ML estimates.

| Compound | Method | Remark | Electron barrier [eV] |
|---|---|---|---|
| ML TiS3 in contact with Cu3Au(111) | ML-r2SCAN+rVV10 with HSE06 band edges | this method failed a lab check | 0.19 |
| ML WSi2N4 in contact with Au(111) | ML-r2SCAN+rVV10 with HSE06 band edges | this method failed a lab check | 1.56 |
| monolayer arsenene on Zn(0001) | ML-r2SCAN+rVV10 with HSE06 band edges | this method failed a lab check | 0.64 |
| monolayer BiOBr on HfTe2 | ML-r2SCAN+rVV10 with HSE06 band edges | this method failed a lab check | 0.00 |
| ML MoSSe (Se side down) in contact with Cd(10-10) | ML-r2SCAN+rVV10 with HSE06 band edges | this method failed a lab check | 0.68 |
| ML ZrSe3 in contact with Pt(110) | ML-r2SCAN+rVV10 with HSE06 band edges | this method failed a lab check | 0.30 |
| ML h-BN in contact with Sc(0001) | ML-r2SCAN+rVV10 with HSE06 band edges | this method failed a lab check | 1.57 |
| monolayer InSe on Pt(100) | ML-r2SCAN+rVV10 with HSE06 band edges | this method failed a lab check | 0.64 |
| monolayer PtTe2 on PtTe | ML-r2SCAN+rVV10 with HSE06 band edges | this method failed a lab check | 0.79 |
| ML WSSe (Se side down) in contact with Cu(100) | ML-r2SCAN+rVV10 with HSE06 band edges | this method failed a lab check | 0.86 |
| ML SnS2 in contact with WSi2(110) | ML-r2SCAN+rVV10 with HSE06 band edges | this method failed a lab check | 0.37 |
| ML PtSe2 in contact with Ru(0001) | ML-r2SCAN+rVV10 with HSE06 band edges | this method failed a lab check | 1.13 |
| monolayer MoSSe (Se side down) on Rh(110) | ML-r2SCAN+rVV10 with HSE06 band edges | this method failed a lab check | 1.00 |
| ML MoS2 in contact with Bi(0001) | ML-r2SCAN+rVV10 with HSE06 band edges | this method failed a lab check | 0.18 |
| monolayer MoSSe (S side down) on TiS2 | ML-r2SCAN+rVV10 with HSE06 band edges | this method failed a lab check | 1.40 |
| ML PtTe2 in contact with ZrTe2 | ML-r2SCAN+rVV10 with HSE06 band edges | this method failed a lab check | 0.88 |